Estimates, from a fitted model

# ML-estimated compression modulus [GPa]
SrLa2Ba2Te2O12: 110
Ag3SO4F: 61
Ta3ScO9 (C2/c, monoclinic): 170
IrMg2O4 (Pnma, orthorhombic): 160
Gd2NiSe2O14Te2: 70
Pr1.89Bi0.11Ir2Se7 (Fd-3m): 80
Zn2MnO4: 170
Sc2Na3Te9B3 (R-3c, rhombohedral): 23
CrInS3: 64
Co6Ti3Sr6Ba2Si10: 59
Co3Hf: 180
MoPr3Cl7O4: 48
HfGeO: 180
ISe: 10
DyPdIn: 90
Sr1.88Ba0.12CrO4: 130